Machine-learning estimates, not calculations

β-Si3N4, nearest-neighbour configuration of one Ta atom in place of a host Si atom and one C atom in place of a host N atom | surrogate HSE06 | binding energy of the pair in charge state +1 -0.19 eV
rhombohedral LaAlO3, B replacing an Al atom paired with Y at an Al site | ML-estimated HSE06 | fixed-charge binding energy for B_Al(+1) + Y_Al(+1) → B_Al–Y_Al(+2) 0.59 eV
diamond cubic Si in Fd-3m, Li_i defect as a nearest neighbour of the H interstitial | ML-HSE06 | binding energy (positive if they attract) (H_i(+1) + Li_i(+1) → H_i–Li_i(+2)) -0.31 eV
zinc-blende GaAs, Fe_Ga-W_Ga pair | ML-predicted HSE06 | binding energy (positive if they attract) (Fe_Ga(-1) + W_Ga(+1) → Fe_Ga–W_Ga(0)) 0.38 eV
baddeleyite-type HfO2, one W atom in place of a host Hf atom and Ni at an interstitial site side by side | surrogate HSE06 | binding energy (positive if they attract) (W_Hf(0) + Ni_i(0) → W_Hf–Ni_i(0)) 0.48 eV
θ-Al2O3, C on O's site next to Sn on Al's site | estimated HSE06 | binding energy with pair and constituents neutral 3.29 eV
hexagonal La2O3, first-neighbour pair formed by one Nb atom in place of a host La atom and N occupying one O site | ML-estimated HSE06 | binding energy when E_F lies at mid-gap 1 eV
wurtzite BeO, Li on the Be sublattice immediately neighbouring Re occupying one Be site | ML-HSE06 | binding energy of the +1 complex 1.3 eV
cuprite (Cu2O), Zn_Cu-Cr_i complex | estimated HSE06 | complex binding energy with E_F at mid-gap 0.19 eV
zinc-blende InP, O on P's site next to interstitial F | estimated HSE06 | binding energy (Fermi level at the conduction band's bottom) 1.02 eV
4H-SiC, Be on C's site next to Cl on C's site | ML-estimated HSE06 | neutral complex dissociation energy 4.62 eV
zinc-blende SiGe in F-43m, Bi substituting for Si next to the Cu-on-Ge substitution, an ordered alloy | estimated HSE06 | binding energy with the Fermi level at the conduction band's bottom 1.33 eV
HfZrO4 in Pc, Al_Hf-S_O complex, an ordered alloy | ML-HSE06 | fixed-charge binding energy (q = +1) 1.79 eV
β-Ga2O3, C_O-Ta_Ga complex | ML-estimated HSE06 | binding energy with pair and constituents neutral 1.95 eV
monoclinic ZrO2 in P21/c, complex of a C atom occupying an O site and a Be interstitial | ML-predicted HSE06 | energy lowering upon pairing, C_O(+6) + Be_i(+2) → C_O–Be_i(+8) -1.53 eV
sphalerite (ZnS), Si on Zn's site next to Sn on Zn's site | ML-HSE06 | binding energy (positive if they attract) (Fermi level at the conduction band's bottom) 0.64 eV
wurtzite GaN, single Sb atom replacing Ga and the Cl-on-N substitution side by side | ML-predicted HSE06 | Fermi-level-dependent binding energy at the conduction band's bottom 0.73 eV
CuAu-I ordered InGaAs2 in P-4m2, vacant indium site beside substitutional copper on the indium sublattice, an ordered alloy | ML-HSE06 | Fermi-level-dependent binding energy at the conduction band's bottom -0.29 eV
bixbyite Y2O3, Cl_O-O_i complex | surrogate HSE06 | binding energy of the complex formed via Cl_O(+1) + O_i(0) → Cl_O–O_i(+1) 0.76 eV
α-quartz SiO2, H_i defect with Se on the O sublattice as its nearest neighbour | ML-HSE06 | neutral binding energy 0.26 eV
molybdenite (MoS2) in P63/mmc, complex of substitutional Ge on the Mo sublattice and a missing S atom | estimated HSE06 | binding energy (attraction positive) for Ge_Mo(0) + v_S(0) → Ge_Mo–v_S(0) 0.67 eV
diamond-cubic Ge, 1NN complex of Al occupying one Ge site with substitutional In on the Ge site | surrogate HSE06 | binding energy for all-neutral constituents -0.12 eV
hexagonal BN, Ti-on-B substitution immediately neighbouring In at a site normally held by B | ML-predicted HSE06 | energy released by the reaction In_B(-1) + Ti_B(-1) → In_B–Ti_B(-2) 0.67 eV
bixbyite In2O3, nearest-neighbor pair of a Ca_In substitution and arsenic substituting for oxygen | ML-predicted HSE06 | stabilization energy of the pair in As_O(0) + Ca_In(-1) → As_O–Ca_In(-1) 0.16 eV